| formula | space group | system | functional | κ_lat without phonon-isotope scattering [W/m·K] |
|---|---|---|---|---|
| Bi3W4P3S8 | P3 | 300 K | ML-r2SCAN+rVV10 | 19.2 |